Estimated by a model fitted to DFT

ML-predicted r2SCAN+rVV10 gives P4/nmm BiOI(001) on P-421m BaS3(100) an ideal work of separation of 0.3 J/m². ML-predicted r2SCAN+rVV10 gives Pm-3n Cr3Si(110) on P42/mnm IrO2(100) an ideal work of separation of 6.4 J/m².